# Estimates from a network trained on simulations for possibly hypothetical materials (not calculations)

We ran ML-r2SCAN on Sr3ScCr2F9 [P-3m1] and found that its mean sound speed is 3.14 km/s.
When V9O21(PO4) [I-4] is calculated with ML-r2SCAN, the mean sound speed is 3.98 km/s.
When Sr3La9Ga16Au8 [P-1] is calculated with ML-r2SCAN, the mean sound speed is 2.30 km/s.
We ran ML-r2SCAN on PaTi4Cr2Mo4C11 [Cmc21] and found that its mean sound speed is 5.31 km/s.
We ran ML-r2SCAN on CaNi2P2 [I4/mmm] and found that its mean sound speed is 4.41 km/s.
We ran ML-r2SCAN on Ba3In2Si4 [C2/m] and found that its mean sound speed is 2.80 km/s.
We ran ML-r²SCAN+rVV10 on CoZnTe4 [P2/m] and found that its mean sound speed is 1.83 km/s.
When Ti3ZrN [P21] is calculated with ML-r2SCAN, the mean sound speed is 4.05 km/s.
We ran ML-r2SCAN on HfMg3Cu7Ni [Cm] and found that its mean sound speed is 2.75 km/s.
We ran ML-r2SCAN on Fe2NbRh3 [P4/mmm] and found that its mean sound speed is 3.24 km/s.
We ran ML-r2SCAN on Zr2CoGe [Ama2] and found that its mean sound speed is 3.30 km/s.
We ran ML-r2SCAN on Sr3Sc7Si7Pd2 [Fmm2] and found that its mean sound speed is 3.69 km/s.
We ran ML-r2SCAN on BiTaO4 [Pnc2] and found that its mean sound speed is 2.39 km/s.
We ran ML-r2SCAN on Se3Zn2 [R-3] and found that its mean sound speed is 2.09 km/s.
We ran ML-r2SCAN on Zr2TiV [Fm-3m] and found that its mean sound speed is 2.90 km/s.
When Ba3MgZn8Pb4Au [P6mm] is calculated with ML-r2SCAN, the mean sound speed is 1.82 km/s.